Neural-network predictions for real and hypothetical materials.

[ML-r²SCAN] amorphous nickel-phosphorus (88 at.% Ni and 12 at.% P) (remark: a learned potential made the glass): average coordination number = 12.1
[ML-r2SCAN+rVV10] monoclinic La₄Be₄Br₅ in C2/m, No. 12: optical absorption per unit volume of a small spherical particle in water between 400 and 700 nm = 21.6 μm²/μm³
[ML-r2SCAN+rVV10 with HSE06 band edges] tetragonal Ag₂SrSnSe₄ in I4̄, No. 82, point defect Al_Sn, in the growth limit that most favours this defect (remark: further charges may be stable): charge-state 0 formation energy (EF at the VB maximum) = 0.43 eV
[ML-r2SCAN+U] YBiCo6(BO3)8 in P-1: Pugh's ratio B/G = 2.20
[ML-r²SCAN] Zr6C4As in Cmcm: imaginary part of the dielectric constant due to interband transitions at 1.5 eV = 17.8
[ML-r2SCAN+rVV10] Ca2OS in Fdd2: atomisation energy per atom = 5.31 eV per atom
[ML-r2SCAN shifted to the HSE06 gap] BaCa3F8 in Pm-3m: maximum theoretical PV efficiency for a 0.5-micrometer-thick absorber (direct absorption only) = 0.0 %
[ML-r²SCAN] tetragonal Ta₂₁Se₈ in I4/m, No. 87, point defect v_Ta⁰, Ta-rich regime: Δμ_tot = 0.00 μ_B
[ML-r2SCAN + spin-orbit coupling] CsAcO2 in R-3m: conduction band spin splitting parameter αc = 0.0000 eV Å
[ML-r²SCAN] Pt8V2Se in C2/m: electronic DOS at the Fermi energy = 0.711 per eV per atom
[ML-r2SCAN+U] AcFeO3 in Pnma, (001) surface, from the bulk band edges: EA = 2.87 eV
[ML-r2SCAN shifted to the HSE06 gap] tetragonal Sr₅Ca₂O₈ in I4/mmm, No. 139: photon energy hν at the 1 per micron onset of direct absorption = 3.77 eV
[ML-r2SCAN+U shifted to the HSE06 gap] cubic HfV₂F₈ in P4̄3m, No. 215: photon energy hν at the 1 per micron onset of direct absorption = 3.83 eV
[ML-r2SCAN+rVV10 shifted to the HSE06 gap] triclinic Si₂₄H₃₂N₄O₆ in P1̄, No. 2: predicted optical absorption onset relative to Eg = 0.127 eV
[ML-r²SCAN] monoclinic AuTi₄N₈ in C2/m, No. 12: cell volume per atom = 11.6 Å³ per atom
[ML-r²SCAN] tetragonal CrMn₂NiN in P4/mmm, No. 123: magnetization = 0.574 T